To the reader: each result here is what a machine-learned model estimates the named functional would give, not a calculation or measurement. Some random noise has been added.

As for a substitutional C atom at the Si(001) face beneath a layer of TaAl3 (remark: an idealized interface), the interface segregation energy (referenced to the dopant inside the semiconductor, negative if the best interface site attracts it) with ML-estimated r2SCAN comes out at about -0.1 eV.
Turning to the ScRh3/Si(001) heterointerface hosting one Mg atom in place of a host Si atom (remark: an idealized interface), the ML-estimated r2SCAN dopant segregation energy amounts to about -3.6 eV.
The ML-estimated r2SCAN prediction for the interface segregation energy of an interface between Sn (white tin) and Si(111) containing a substitutional Sn atom (remark: an idealized interface) is -0.8 eV.
Note on substitutional Bi on the Ge site at the plane of contact between NiSi and Ge(001) (remark: an idealized interface): best-site segregation energy with ML-estimated r2SCAN is -1.68 eV.
The bulk-to-interface transfer energy (dopant energy at the best interface site minus that in the semiconductor) that ML-estimated r2SCAN assigns to substitutional Ga on the Si site at the SiGe(001) face beneath a layer of Rh2Ge (Co2Si type) (remark: an idealized interface) is -0.5 eV.
Turning to a single Zn atom replacing Ge where ErAs meets Ge(110) (remark: an idealized interface), the ML-estimated r2SCAN segregation energy (minimum dopant energy over interface sites minus its energy within the semiconductor) amounts to about -1.34 eV.
